# Surrogate-model predictions (not first-principles results)

amorphous SiO2/HfO2 with a mixed-oxide dipole layer (75% Ca, 25% Eu); ML-DFT-r2SCAN (remark: a learned potential made the glass; this method failed a lab check; the HfO2 is largely crystalline); gate threshold voltage shift -0.77 V
amorphous SiO2/HfO2 with a mixed-oxide dipole layer (75% Gd, 25% Sr); ML-DFT-r2SCAN (remark: a learned potential made the glass; this method failed a lab check; the HfO2 is largely crystalline); gate threshold voltage shift -0.67 V
amorphous SiO2/HfO2 with a mixed-oxide dipole layer (75% Ba, 25% V); ML-DFT-r2SCAN (remark: a learned potential made the glass; this method failed a lab check; the HfO2 is largely crystalline); gate threshold voltage shift -1.14 V
(Mg,Pa)O_x-inserted amorphous SiO2/HfO2 at a cation dose of 3.6×10¹⁴ cm⁻² (50% Mg, 50% Pa); ML-DFT-r2SCAN (remark: a learned potential made the glass; this method failed a lab check; the HfO2 is largely crystalline); gate threshold voltage shift -0.19 V
(Pr,Zr)O_x-inserted amorphous SiO2/HfO2 at a cation dose of 10.9×10¹⁴ cm⁻² (50% Pr, 50% Zr); ML-DFT-r2SCAN (remark: a learned potential made the glass; this method failed a lab check; the HfO2 is largely crystalline); gate threshold voltage shift -0.37 V
amorphous SiO2/HfO2 with an oxide layer of 50% Al and 50% In; ML-DFT-r2SCAN (remark: a learned potential made the glass; this method failed a lab check; the HfO2 is largely crystalline); gate threshold voltage shift -0.01 V
amorphous SiO2/HfO2 with a mixed-oxide dipole layer (50% Tc, 50% Mg); ML-DFT-r2SCAN (remark: a learned potential made the glass; this method failed a lab check; the HfO2 is largely crystalline); gate threshold voltage shift -0.29 V
amorphous SiO2/HfO2 with an oxide layer of 75% Zr and 25% Tl; ML-DFT-r2SCAN (remark: a learned potential made the glass; this method failed a lab check; the HfO2 is largely crystalline); gate threshold voltage shift -0.35 V
amorphous SiO2/HfO2 with a mixed-oxide dipole layer (50% Ra, 50% Yb); ML-DFT-r2SCAN (remark: a learned potential made the glass; this method failed a lab check; the HfO2 is largely crystalline); gate threshold voltage shift -0.77 V
(Nb,W)O_x-inserted amorphous SiO2/HfO2 at a cation dose of 3.6×10¹⁴ cm⁻² (50% Nb, 50% W); ML-DFT-r2SCAN (remark: a learned potential made the glass; this method failed a lab check; the HfO2 is largely crystalline); gate threshold voltage shift -0.22 V
amorphous SiO2/HfO2 with a mixed-oxide dipole layer (75% Ra, 25% Sc); ML-DFT-r2SCAN (remark: a learned potential made the glass; this method failed a lab check; the HfO2 is largely crystalline); gate threshold voltage shift -0.92 V
amorphous SiO2/HfO2 with a mixed-oxide dipole layer (75% Zr, 25% Ti); ML-DFT-r2SCAN (remark: a learned potential made the glass; this method failed a lab check; the HfO2 is largely crystalline); gate threshold voltage shift -0.06 V